Learned estimates of DFT results.

## H-terminated diamond(110)–LaIr₅ interface
ML-r2SCAN with HSE06 band edges results
remark: this method failed a lab check
electron barrier: 4.15 eV

## trigonal Cs₃IBr₂ [P3̄m1, trigonal]
ML-r2SCAN+rVV10 results
mean electron mass: 0.38 m_e

## triclinic C₅H₁₅B₁₀IO₂ [P1̄, triclinic]
ML-HSE06 results
predicted band gap: 4.91 eV

## orthorhombic Ti₃SbC [Imma, orthorhombic]
ML-r2SCAN results
predicted band gap: 0.00 eV

## crystalline AgMn on a-ZrO₂
ML-r2SCAN results
remark: a learned potential made the glass
unrelaxed work of separation: 0.96 J/m²

## NbInB [Cmcm]
ML-r2SCAN+rVV10 results
predicted band gap: 0.00 eV

## amorphous Si90Sr7Mg3 oxide
ML-r2SCAN results
remark: a learned potential made the glass
formation energy: -2.94 eV/atom

## Ag3TaSe4 [P-62m]
ML-r2SCAN results
shear modulus: 8.0 GPa

## tetragonal LaYMgO₄ [P4₁22, tetragonal], (110) surface, from the bulk band edges
ML-r2SCAN+U results
ionization energy: 4.94 eV

## monoclinic CdCo₂Sb₂O₈ [Cc, monoclinic]
ML-HSE06, on the structure from r2SCAN+U results
electronic permittivity in HSE06: 3.99

## orthorhombic Cs₂Cu(SeO₄)₂ [Pnma, orthorhombic], (010) surface, from the bulk band edges
ML-r2SCAN results
ionization energy: 6.54 eV

## Hf(0001)/litharge-type SnO(001)
ML-r2SCAN+rVV10 with HSE06 band edges results
electron barrier: -0.19 eV